ML estimates for real and hypothetical materials:

Calculations on Y and Pb on each other's sites in PbY2Te4 (Pnma) (charge: 0) with ML-r²SCAN yield a total energy change on exchanging the positions of two nearby atoms of 0.51 eV.
Calculations on B/Fe site exchange in Li₂Fe₄B₅ (Fmmm) (charge: 0) with ML-r²SCAN yield a total energy change on exchanging the positions of two nearby atoms of 2.27 eV.
Calculations on Ag and Ge on each other's sites in Ag2GeS3 (Cmc21) (charge: 0) with ML-r²SCAN yield a total energy change on exchanging the positions of two nearby atoms of 2.29 eV.
Calculations on Ti/Na site exchange in Ruddlesden–Popper Na₂Eu₂Ti₃O₁₀ (charge: 0) with ML-r²SCAN yield a total energy change on exchanging the positions of two nearby atoms of 2.31 eV.